A fitted model's guesses for possibly hypothetical materials (not first-principles results):

Compound, Symmetry, Case, Method, Remark, (0/-1) defect level above the top of the valence band [eV]
ordered BeSiSb1.5P0.5, "P3121, no. 152", substitutional germanium impurity at the silicon site (GeSi), ML-r²SCAN with HSE06 band edges, further charges may be stable, 1.11